Rough figures, taken from calculations and perturbed at random

Calculations on substitutional Al on the Hf sublattice next to Sr in place of one Hf atom in polar orthorhombic HfO2 with approximate HSE06 (remark: the host may rearrange around Al_Hf–Sr_Hf(-1)) yield a location of ε(-1/-3) above the valence band edge of 1.66 eV.
With approximate HSE06, we obtain for Ti on Al's site next to interstitial H in alpha-Al2O3 a transition level above valence band (+1/0) of 4.62 eV.
Calculations on a vacant In site as a nearest neighbour of the Si-on-Ga substitution in crystalline InGaZnO4, with Ga and Zn ordered in rows with approximate HSE06 (remark: Si_Ga–v_In(+1) can rearrange into a lower defect; the host may rearrange around Si_Ga–v_In(+1); Si_Ga–v_In can rearrange into a lower defect) yield an energy of the +1/-1 transition above the valence band top of 1 eV.
With approximate HSE06, we obtain for the Sr_Zr-F_i pair in monoclinic ZrO2 (remark: Sr_Zr–F_i(-1) can rearrange into a lower defect; the host may rearrange around Sr_Zr–F_i(-1); Sr_Zr–F_i can rearrange into a lower defect) a position of the -1/-3 level above the VBM of 2.49 eV.
With approximate HSE06, we obtain for an empty Be lattice site as a nearest neighbour of the H interstitial in bromellite (BeO) a transition level for 0/-1 relative to the VBM of 1.3 eV.
With approximate HSE06, we obtain for a Li_Al substitution next to zinc substituting for aluminum in wurtzite AlN a (-1/-2) level measured from the valence band maximum of 1.68 eV.
Calculations on C at a site normally held by O and the C_Si substitutional defect on neighbouring sites in alpha-quartz SiO2 in P3221 with approximate HSE06 yield a thermodynamic charge transition level (+1/0) from the valence band of 3.33 eV.
With approximate HSE06, we obtain for a nearest-neighbor pair of Zr at a La site and Ge substituting for La in hexagonal La2O3 (remark: Ge_La–Zr_La(0) has rearranged away from the named sites; the host may rearrange around Ge_La–Zr_La(0)) a (+2/0) level measured from the valence band maximum of 3.83 eV.
With approximate HSE06, we obtain for B replacing a Mg atom in MgO in Fm-3m a (0/-1) level measured from the valence band maximum of 6.09 eV.
Calculations on the Mg_Si-Si_N complex in β-Si3N4 in P63/m with approximate HSE06 yield a -2/-3 charge-state transition energy above the VBM of 4.04 eV.
With approximate HSE06, we obtain for the As_N-Mg_Ga pair in wurtzite GaN in P63mc (remark: As_N–Mg_Ga can rearrange into a lower defect) a 0/-1 thermodynamic level (from VBM) of 1.35 eV.
Calculations on nitrogen on the oxygen site beside a F_O substitution in cubic Sc2O3 in Ia-3 with approximate HSE06 yield an energy of the +2/+1 transition above the valence band top of 1.28 eV.
Calculations on the N vacancy in Si2N2O in Cmc21 with approximate HSE06 (remark: v_N(+3) can rearrange into a lower defect; v_N can rearrange into a lower defect) yield a ε(+3/+1) referenced to the valence band edge of 0.17 eV.
With approximate HSE06, we obtain for a nearest-neighbor pair of a V_Ge vacancy and Si substituting for Ge in germanium a 0/-1 thermodynamic level (from VBM) of -0.01 eV.
Calculations on S at a site normally held by C as a nearest neighbour of the N-on-C substitution in 4H-SiC with approximate HSE06 (remark: at or just beyond a band edge in HSE06) yield a 0/-1 level relative to the VBM of 3.36 eV.
Calculations on N at an O site paired with a missing O atom in bixbyite Y2O3 with approximate HSE06 (remark: N_O–v_O(+6) has rearranged away from the named sites; N_O–v_O(+6) may not be converged; N_O–v_O(+5) may not be converged) yield a transition level above valence band (+6/+5) of 0.13 eV.
With approximate HSE06, we obtain for the 1NN complex of one S atom in place of a host N atom with one Mg atom in place of a host B atom in cubic BN a ε(+1/0) − E_V of 0.64 eV.
With approximate HSE06, we obtain for S on P's site next to a vacancy of P in zinc-blende GaP in F-43m (remark: the host may rearrange around S_P–v_P(0); S_P–v_P(-1) can rearrange into a lower defect; the host may rearrange around S_P–v_P(-1); S_P–v_P can rearrange into a lower defect) a thermodynamic 0/-1 level above the valence band of 1.86 eV.
Calculations on the Mo-on-W substitution immediately neighbouring an empty W lattice site in bulk 2H-WSe2 with approximate HSE06 yield an energy of the -1/-2 transition above the valence band top of 1.23 eV.
With approximate HSE06, we obtain for Y on Zr's site in zircon, ZrSiO4 a ε(+1/0) referenced to the valence band edge of 0.24 eV.
Calculations on a vacant La site as a nearest neighbour of N on the O sublattice in rhombohedral LaAlO3 in R-3c with approximate HSE06 yield a transition level above valence band (+1/-3) of 1.71 eV.
Calculations on the Ga_Si-Cr_i complex in diamond cubic Si with approximate HSE06 yield a +1/0 thermodynamic level (from VBM) of 0.37 eV.
Calculations on a nearest-neighbor pair of a W atom occupying a Hf site and a Si atom occupying a Hf site in HfZrO4 in Pc (an ordered alloy) with approximate HSE06 yield a thermodynamic +2/+1 level above the valence band of 3.22 eV.
Calculations on substitutional Sn on the In site directly beside a single In vacancy in CuAu-I ordered InGaAs2 (an ordered alloy) with approximate HSE06 (remark: Sn_In–v_In can rearrange into a lower defect; at or just beyond a band edge in HSE06) yield a ε(+1/0) above the valence band maximum of -0.45 eV.